Properties predicted by machine learning for known or invented materials (not simulated directly)

With ML-r2SCAN+U, we obtain for monoclinic Rb$_2$CO$_3$(100) in Cm, #8 (from the bulk band edges) an IP of 4.12 eV. With ML-DFT-r2SCAN, we obtain for orthorhombic AuGaS$_2$(100) in Fdd2, #43 (from the bulk band edges) an IP of 6.08 eV. Calculations on cubic K$_2$NiMoF$_6$(210) in Fm$\bar{3}$m, #225 (from the bulk band edges) with ML-r2SCAN+U yield an IP of 4.37 eV. Calculations on monoclinic Cs$_2$VSe$_4$(11$\bar{1}$) in C2/m, #12 (from the bulk band edges) with ML-r2SCAN+rVV10 yield an IP of 4.30 eV. Calculations on the (211) surface of Ba4Sr2GaTeAs5 in P-1 (from the bulk band edges) with ML-r2SCAN+rVV10 yield an IP of 3.43 eV. With ML-DFT-r2SCAN, we obtain for tetragonal ordered Mg$_{1.5}$Zn$_3$Cd$_{1.5}$Ga$_2$Te$_{11}$(001) in I$\bar{4}$2m, #121 (from the bulk band edges) an IP of 5.46 eV. With ML-DFT-r2SCAN, we obtain for orthorhombic NaCaPO$_4$(110) in Pnma, #62 (from the bulk band edges) an IP of 6.82 eV. With ML-DFT-r2SCAN, we obtain for monoclinic Mg$_2$Sc$_2$O$_5$(100) in P2$_1$/c, #14 (from the bulk band edges) an IP of 6.09 eV. With ML-r2SCAN+rVV10, we obtain for orthorhombic Ba$_3$InPO$_7$(011) in Pnma, #62 (from the bulk band edges) an IP of 4.04 eV. With ML-r2SCAN+rVV10, we obtain for monoclinic PbSc$_2$ZrS$_6$(131) in C2/m, #12 (from the bulk band edges) an IP of 5.84 eV. Calculations on the (001) facet of Mg₂MoFeO₅ in P4₂/nmc (from the bulk band edges) with ML-r2SCAN+U yield an IP of 4.38 eV. With ML-DFT-r2SCAN, we obtain for monoclinic ordered GeSe$_{0.5}$S$_{0.5}$(010) in Pm, #6 (from the bulk band edges) an IP of 4.71 eV. With ML-DFT-HSE06, we obtain for rhombohedral Ba$_6$CaSn(InO$_3$)$_6$(01$\bar{1}$2) in R$\bar{3}$, #148 (from the bulk band edges) an IP of 5.26 eV. Calculations on trigonal SmCrTeO$_6$(2$\bar{1}$$\bar{1}$4) in P$\bar{3}$1c, #163 (from the bulk band edges) with ML-r2SCAN+U (remark: 4f levels left out) yield an IP of 6.48 eV. With ML-DFT-r2SCAN, we obtain for tetragonal BeHfN$_2$(110) in I$\bar{4}$2d, #122 (from the bulk band edges) an IP of 4.67 eV. With ML-DFT-HSE06, we obtain for the (211) surface of Sr3Cr2Si3O12 in Ia-3d (from the bulk band edges) an IP of 6.83 eV. Calculations on monoclinic CaV$_2$O$_6$(11$\bar{1}$) in C2/c, #15 (from the bulk band edges) with ML-DFT-r2SCAN yield an IP of 8.66 eV. Calculations on cubic BaSe(110) in Fm$\bar{3}$m, #225 (from the bulk band edges) with ML-DFT-HSE06 yield an IP of 4.89 eV. With ML-DFT-r2SCAN, we obtain for the (130) surface of LiS3 in Imm2 (from the bulk band edges) an IP of 5.51 eV. With ML-DFT-HSE06, we obtain for rhombohedral CrTiFeO$_6$(01$\bar{1}$8) in R3m, #160 (from the bulk band edges) an IP of 7.74 eV. Calculations on trigonal Tl$_2$Sn(PO$_4$)$_2$(10$\bar{1}$0) in P$\bar{3}$, #147 (from the bulk band edges) with ML-DFT-HSE06 yield an IP of 7.74 eV. With ML-r2SCAN+rVV10, we obtain for the (11-1) surface of C10H10BrNS in P-1 (from the bulk band edges) an IP of 5.48 eV. With ML-r2SCAN+rVV10, we obtain for tetragonal ZnGa$_2$Te$_4$(101) in P$\bar{4}$2m, #111 (from the bulk band edges) an IP of 5.42 eV. Calculations on orthorhombic Ba$_2$SnSe$_3$F$_2$(001) in Pnma, #62 (from the bulk band edges) with ML-DFT-HSE06 yield an IP of 5.21 eV.